Estimates, from a fitted model

# ML-estimated formation energy [eV/at.]; ML-estimated thermal conductivity λ [W/mK]; ML-estimated T_m [K]
rhombohedral La0.8In0.2CoO2.992 (space group #167), -2.4 3.1 1800
Li2Ir2O5, -1.3 5.9 1400
PrMn13, -0.04 3.9 1500
cubic Fe2ZrO4 (space group #227), -2.4 3.3 1900
Fe2Bi, 0.19 6.8 1100
Pr2Mo, 0.06 5.5 1200
FeVS3, -0.8 3.1 1300
CuAgS2, -0.20 2.3 930
monoclinic Ca2SO4 (space group #13), -2.7 2.6 1400
Bi2Sn, -0.03 9 500
BaMg2N2, -0.8 4.4 1600
Co17Os4, 0.05 35 1700
V2Ga3, -0.23 5.3 1400
tetragonal Y5Os4 (space group #139), -0.25 12 1800
La2Al17, -0.24 34 1300
Sc5Hf2, -0.09 12 1700
SnW3O8, -2.0 4.0 1400
Ho3SeB7, -0.8 15 2600
Sm2Ga4Rh5, -0.8 21 1700
Cs2NaErBr6, -2.2 0.51 1000
Fe1.023Sb0.5S0.5, -0.30 3.7 1300
Pt3Au2, 0.04 67 1600
bromine(I) oxide, -0.01 1.7 320
In2FeF9, -2.7 3.4 1100
TiBi, -0.38 3.9 1400
BaTa3B4, -0.50 21 2600
Ta5B3, -0.67 68 3300
KS4Br, -0.57 1.1 520
NbZnCo3, -0.19 16 1400
ScCu3, -0.22 58 1200
Na3InN2, -0.15 4.6 1000
Be3Cd2In4S11, -0.9 1.9 1300